Machine-learning estimates for materials that may not exist (not simulated directly)

We ran ML-r2SCAN on Zr4SiCN4(11-20) in R3m and found that its surface energy is 2.17 J/m2.

We ran ML-HSE06 on KCl·2H2O in P21/c and found that its electronic permittivity is 2.15.

When Ni3MgN(001) (Cmcm) with a fcc Pt(111) overlayer is calculated with ML-r²SCAN+rVV10 (remark: this method failed a lab check), the work of separation is 3.98 J/m².

We ran ML-r²SCAN+rVV10 with HSE06 band edges on hexagonal WSe2(0001) on cubic FeSi(100) and found that its valence offset (film less substrate) is -0.09 eV.

When Si(001) with a ZrN overlayer is calculated with ML-r²SCAN with HSE06 band edges (remark: this method failed a lab check), the electron barrier is 0.49 eV.

When Sr2YNbO6 in I4/m is calculated with ML-G0W0 with spin-orbit coupling, the estimated band gap is 5.33 eV.

We ran ML-r2SCAN on Na4Sn3Se2O6 in P-1 (for T = 300 K) and found that its isotopically pure lattice thermal conductivity is 2.03 W/(m K).

When amorphous Zr0.6Er0.4O1.1N0.47 on 4H-SiC is calculated with ML-r²SCAN with hybrid band edges (remark: a learned potential made the glass; this method failed a lab check; 4f levels left out), the electron barrier is -0.24 eV.

We ran ML-r²SCAN+U on YInSn2O7 in Cc and found that its mean electron effective mass is 0.30 m_e.

We ran ML-r2SCAN on Ti4CoAs2 in I4/mcm and found that its formation energy is -0.77 eV/atom.

We ran ML-r2SCAN on LaTa2O5N in Pc and found that its electronic permittivity by r2SCAN is 5.71.

When Al12V3Fe2Cu12 in P3 is calculated with ML-r2SCAN, the estimated band gap is 0.00 eV.

When a neutral ruthenium vacancy defect in ZrRuTi in F-43m (ruthenium chemical potential at its upper limit) is calculated with ML-r2SCAN, the formation energy is 2.50 eV.

When a dilute Ru dopant in bcc W is calculated with ML-r2SCAN, the heat of solution from its element is 0.86 eV.

When the V(110)/YPO4(100) (zircon structure) interface is calculated with ML-r²SCAN+rVV10 (remark: this method failed a lab check), the work of separation is 1.26 J/m².

When CuSc2Se4 in Fd-3m is calculated with ML-PBEsol, the phonon-limited resistivity at 300 K is 58 μΩ cm.

When MnNi2 in Pnma is calculated with ML-r2SCAN, the shear modulus is 81 GPa.

When Si migration by the vacancy mechanism in Ti7TaSi8 in Fm-3m (path: the easiest) is calculated with ML-r²SCAN on a learned potential's paths, the migration barrier is 0.99 eV.

When Cu2ZnGeS4 in I-42m is calculated with ML-r2SCAN, the electronic permittivity is 8.1.

When Li2UO4 in R-3 is calculated with ML-r2SCAN, the formation energy is -2.92 eV/atom.

When Tl3AgO3 in Pbca is calculated with ML-r²SCAN+U, the shear modulus is 12.0 GPa.

We ran ML-r²SCAN+rVV10 on the Ni(100)/1L PbI2 contact and found that its unrelaxed work of separation is 1.82 J/m².

When LaFePd2O7 in P3221 is calculated with ML-r²SCAN+U, the bulk modulus is 163 GPa.

When Al8Sb7N in C2 is calculated with ML-r²SCAN+rVV10, the mean electron effective mass is 0.28 m_e.

When the Na(110)/Ta-terminated TaB2(0001) (aluminium diboride structure) interface is calculated with ML-r²SCAN+rVV10 (remark: this method failed a lab check), the work of separation is 1.52 J/m².

When crystalline Zr3MoC4/a-ZrO2, with 7 O/nm² at the interface is calculated with ML-r2SCAN (remark: a learned potential made the glass; this method failed a lab check), the effective work function is 3.81 eV.

When amorphous AlGaO3 on 4H-SiC is calculated with ML-r²SCAN with hybrid band edges (remark: a learned potential made the glass; this method failed a lab check), the electron barrier is -0.23 eV.

When orthorhombic Y3GaO6(110) with a tetragonal YSi2(001) overlayer is calculated with ML-r²SCAN+rVV10 (remark: this method failed a lab check), the work of separation is 1.08 J/m².

When the junction between Al0.8125Ga0.1875As0.4375Sb0.5625 and GaSb0.875As0.125 (substrate: AlAs0.25Sb0.75(001)) is calculated with ML-HSE06 with spin–orbit coupling (remark: this method failed a lab check), the hole barrier from the first layer into the second is -0.52 eV.

When an orthorhombic FeAl6(100) contact to pyrochlore La2Sn2O7(100) is calculated with ML-r²SCAN+rVV10 with HSE06 band edges (remark: this method failed a lab check), the electron barrier is 0.23 eV.

When YScIn3 in C2/m is calculated with ML-r2SCAN, the plasma frequency is 3.29 eV.

We ran ML-r2SCAN on YIrB(001) in P21/c and found that its work function is 3.38 eV.